ML-r2SCAN gives crystalline W3TiC4 on amorphous ZrO2 (remark: a learned potential made the glass) a work of separation with slabs frozen at the interface geometry of 1.69 J m-2.
ML-r2SCAN+rVV10 predicts that HfO$_{2}$(101) [P4$_{2}$/nmc] deposited on SrMoO$_{4}$(101) [I4$_{1}$/a] (remark: this method failed a lab check) has a W$_{sep}$ of 0.90 J m-2.
ML-r2SCAN+rVV10 predicts that melt-quenched amorphous SiCN:H (50 at.% Si, 18 at.% C, 24 at.% N and 8 at.% H, ρ = 2.811 g/cm³) (remark: a learned potential made the glass) has a Young's modulus (Y) of 235 GPa.
ML-HSE06 + SOC gives the In$_{0.1875}$Al$_{0.8125}$As$_{0.25}$Sb$_{0.75}$/GaSb heterojunction, coherently strained to (001)-oriented InAs (remark: this method failed a lab check) a VBO (In$_{0.1875}$Al$_{0.8125}$As$_{0.25}$Sb$_{0.75}$ relative to GaSb) of -0.48 eV.
ML-HSE06 predicts that HI in Cmc2$_{1}$ has an estimated electronic band gap of 4.18 eV.
ML-r2SCAN with HSE06's shift gives melt-quenched amorphous AgSbTeS (atomic ratio Ag:Sb:Te:S = 24:4:51:21) (remark: a learned potential made the glass; this method failed a lab check) an estimated optical gap E$_{opt}$ from Tauc extrapolation of 0.43 eV.
ML-r2SCAN+U predicts that SrMnO(BO$_{3}$) in Cm (remark: without LO-TO splitting) has a highest optical phonon frequency at Γ of 1282 cm^-1.
ML-r2SCAN gives Sr$_{3}$Sc$_{7}$Au$_{4}$ in C2/m a plasma frequency ω$_{p}$ of 1.66 eV.
ML-r2SCAN gives MnFe$_{3}$Ge$_{4}$ in R3 a modulus of rigidity of 59 GPa.
ML-HSE06 + SOC predicts that the GaAs/Al$_{0.6875}$Ga$_{0.3125}$As$_{0.0625}$P$_{0.9375}$ heterojunction, coherently strained to (001)-oriented GaAs (remark: this method failed a lab check) has a VBO (GaAs relative to Al$_{0.6875}$Ga$_{0.3125}$As$_{0.0625}$P$_{0.9375}$) of 0.69 eV.
ML-r2SCAN gives amorphous SiO$_{2}$/HfO$_{2}$ with a dipole layer of Rb oxide (remark: a learned potential made the glass; this method failed a lab check; the HfO2 is largely crystalline) a ΔV$_{T}$ of -2.192 V.
ML-r2SCAN+rVV10 gives C13H11ClF3NO2 in P-1 an effective hole mass of 11.2 m_0.